Q: What does ML-r2SCAN+rVV10 give for tetragonal ZrAl3(001) with a bcc Li(111) overlayer, lattice match 2 (remark: this method failed a lab check)?
A: The ideal work of separation (W_sep) is 1.81 J m-2.

Task: estimate the ML-r2SCAN+rVV10 result for monoclinic Nb2Se(100) with a tetragonal TaTe4(100) overlayer (remark: this method failed a lab check).
Answer: ideal work of separation (W_sep) 0.92 J m-2

Task: estimate the ML-r2SCAN+rVV10 result for cubic BP(110) with a tetragonal Cu2HgGeS4(001) overlayer (remark: this method failed a lab check).
Answer: ideal work of separation (W_sep) 0.58 J m-2

Task: estimate the ML-r2SCAN+rVV10 result for cubic CdS(110) with an A15 Cr3Si(110) overlayer (remark: this method failed a lab check).
Answer: ideal work of separation (W_sep) 2.58 J m-2

Task: estimate the ML-r2SCAN+rVV10 result for orthorhombic Fe3Al2Si4(010) with a hexagonal MnAs(10-11) overlayer (remark: this method failed a lab check).
Answer: ideal work of separation (W_sep) 2.59 J m-2

Q: What does ML-r2SCAN+rVV10 give for monoclinic In2Ge2O7(010) with an orthorhombic BaTiO3(010) overlayer (remark: this method failed a lab check)?
A: The ideal work of separation (W_sep) is 1.43 J m-2.

Task: estimate the ML-r2SCAN+rVV10 result for orthorhombic ScAlO3(100) with a fcc Ni(100) overlayer (remark: this method failed a lab check).
Answer: ideal work of separation (W_sep) 1.83 J m-2

Q: What does ML-r2SCAN+rVV10 give for bcc Mo(110) with an antifluorite K2Te(110) overlayer (remark: this method failed a lab check)?
A: The ideal work of separation (W_sep) is 1.20 J m-2.

Task: estimate the ML-r2SCAN+rVV10 result for P-6m2 TaN(10-10) on P-3m1 TiTe2(0001) (remark: this method failed a lab check).
Answer: ideal work of separation (W_sep) 0.41 J m-2

Q: What does ML-r2SCAN+rVV10 give for Ia-3 La2O3(110) on Pm-3m SrTiO3(100) (remark: this method failed a lab check)?
A: The ideal work of separation (W_sep) is 1.95 J m-2.

Task: estimate the ML-r2SCAN+rVV10 result for triclinic Nb2Se9(001) with a L12 CuAu3(100) overlayer (remark: this method failed a lab check).
Answer: ideal work of separation (W_sep) 1.38 J m-2

Task: estimate the ML-r2SCAN+rVV10 result for Pnma LaFeO3(110) on P63mc BeO(0001)A (remark: this method failed a lab check).
Answer: ideal work of separation (W_sep) 2.35 J m-2